Properties predicted by machine learning for real and hypothetical materials

## monoclinic germanium diselenide(011) slab [P21/c], from the bulk band edges
ML-r²SCAN+rVV10 results
ionisation energy: 6.01 eV

## monoclinic Cu2ZnGeTe2Se2(111) slab [C2], from the bulk band edges
ML-DFT-HSE06 results
ionisation energy: 5.38 eV

## orthorhombic vanadium(III) oxybromide(101) slab [Pmmn], from the bulk band edges
ML-DFT-HSE06 results
ionisation energy: 6.75 eV

## triclinic La2Au5F21(1-11) slab [P-1], from the bulk band edges
ML-DFT-r2SCAN results
ionisation energy: 8.92 eV

## tetragonal Hf3ZrO8(001) slab [P-42m], from the bulk band edges
ML-DFT-r2SCAN results
ionisation energy: 8.36 eV

## tetragonal silver gallium telluride(110) slab [I-42d], from the bulk band edges
ML-DFT-HSE06 results
ionisation energy: 5.37 eV

## CsEuAsSe3 [P21/c], (10-2) surface, from the bulk band edges
ML-DFT-HSE06 results
ionisation energy: 3.81 eV

## Mg2TeS [P-3m1], (0001) surface, from the bulk band edges
ML-DFT-HSE06 results
ionisation energy: 5.45 eV

## trigonal Zr2N2O(0001) slab [P-3m1], from the bulk band edges
ML-DFT-r2SCAN results
ionisation energy: 6.19 eV

## rhombohedral magnesium hexafluorogermanate(0001) slab [R-3], from the bulk band edges
ML-DFT-HSE06 results
ionisation energy: 12.06 eV

## rhombohedral PdCeF6(0001) slab [R-3], from the bulk band edges
ML-DFT-HSE06 results
ionisation energy: 9.28 eV

## BaB4O6F2 [P21/c], (11-2) surface, from the bulk band edges
ML-DFT-HSE06 results
ionisation energy: 8.87 eV

## monoclinic Ag3PoF7(132) slab [Cm], from the bulk band edges
ML-DFT-r2SCAN results
ionisation energy: 6.47 eV

## monoclinic BaVO2(PO4) [P21/c], (001) surface plane, from the bulk band edges
ML-DFT-HSE06 results
ionisation energy: 8.28 eV

## orthorhombic Mg2SiTe4(001) slab [Pnma], from the bulk band edges
ML-DFT-r2SCAN results
ionisation energy: 5.48 eV

## orthorhombic GaGeSiP(110) slab [Pmn21], from the bulk band edges
ML-DFT-r2SCAN results
ionisation energy: 4.88 eV

## trigonal ZnLa2Sc2O7(10-10) slab [P3m1], from the bulk band edges
ML-DFT-HSE06 results
ionisation energy: 5.83 eV

## KYTiO4 [Pbcm], (211) surface, from the bulk band edges
ML-DFT-HSE06 results
ionisation energy: 6.69 eV

## orthorhombic Gd2HfTe5(110) slab [Cmcm], from the bulk band edges
ML-DFT-HSE06 results
ionisation energy: 5.22 eV

## monoclinic CdSiSr3(001) slab [P21/c], from the bulk band edges
ML-DFT-r2SCAN results
ionisation energy: 2.80 eV

## CoPSbO6 [P42nm], (100) surface, from the bulk band edges
ML-r²SCAN+U results
ionisation energy: 8.08 eV

## rhombohedral sodium bifluoride(01-12) slab [R-3m], from the bulk band edges
ML-DFT-r2SCAN results
ionisation energy: 8.95 eV

## monoclinic C5H12ClN(100) slab [P21/c], from the bulk band edges
ML-DFT-HSE06 results
ionisation energy: 6.79 eV

## cubic Li6BeI8(331) slab [Fm-3m], from the bulk band edges
ML-r²SCAN+rVV10 results
ionisation energy: 6.27 eV